{"formula": "C2221 Y3TaO7(010) on R-3c InF3(01-12)", "xc": "ML-r²SCAN+rVV10", "remark": "this method failed a lab check", "work of separation [J/m²]": 1.7}
{"formula": "gallium(II) sulfide (0001)/calcium zirconate (100)", "xc": "ML-r²SCAN+rVV10", "remark": "this method failed a lab check", "work of separation [J/m²]": 0.3}
{"formula": "yttrium platinum antimonide (110)/magnesium antimonate (100)", "xc": "ML-r²SCAN+rVV10", "remark": "this method failed a lab check", "work of separation [J/m²]": 2.2}
{"formula": "tungsten mononitride (101̄0)/magnesium fluoride (101)", "xc": "ML-r²SCAN+rVV10", "remark": "this method failed a lab check", "work of separation [J/m²]": 0.8}
{"formula": "Fm-3m LiI(110) on Pnnm FeAs2(101)", "xc": "ML-r²SCAN+rVV10", "remark": "this method failed a lab check", "work of separation [J/m²]": 0.5}
{"formula": "zinc fluoride (101)/tungsten diselenide (0001)", "xc": "ML-r²SCAN+rVV10", "remark": "this method failed a lab check", "work of separation [J/m²]": 0.3}
{"formula": "A15 tungsten(100)/aluminum antimonide (100)", "xc": "ML-r²SCAN+rVV10", "remark": "this method failed a lab check", "work of separation [J/m²]": 3.3}
{"formula": "strontium metasilicate (101̄)/trigonal silica(101̄0)", "xc": "ML-r²SCAN+rVV10", "remark": "this method failed a lab check", "work of separation [J/m²]": 2.0}
{"formula": "rubidium hydride (100)/ErNiSb(100)", "xc": "ML-r²SCAN+rVV10", "remark": "this method failed a lab check", "work of separation [J/m²]": 1.0}
{"formula": "Ba₃P₄(110)/zinc telluride (100), lattice match 2", "xc": "ML-r²SCAN+rVV10", "remark": "this method failed a lab check", "work of separation [J/m²]": 0.8}
{"formula": "strontium(0001)/zinc oxide (112̄0)", "xc": "ML-r²SCAN+rVV10", "remark": "this method failed a lab check", "work of separation [J/m²]": 2.0}
{"formula": "neodymium monosulfide (100)/lanthanum oxysulfide (011̄1)", "xc": "ML-r²SCAN+rVV10", "remark": "this method failed a lab check", "work of separation [J/m²]": 0.8}
{"formula": "Pa-3 PtP2(110) on Fm-3m NaCl(100)", "xc": "ML-r²SCAN+rVV10", "remark": "this method failed a lab check", "work of separation [J/m²]": 0.3}
{"formula": "titanium disilicide (111) (Fddd)/hexagonal molybdenum ditelluride (0001), lattice match 2", "xc": "ML-r²SCAN+rVV10", "remark": "this method failed a lab check", "work of separation [J/m²]": 0.4}
{"formula": "sodium(110)/Pt₂Te₃(0001)", "xc": "ML-r²SCAN+rVV10", "remark": "this method failed a lab check", "work of separation [J/m²]": 0.9}
{"formula": "hexagonal gallium nitride (0001)A/indium antimonide (110)", "xc": "ML-r²SCAN+rVV10", "remark": "this method failed a lab check", "work of separation [J/m²]": 1.6}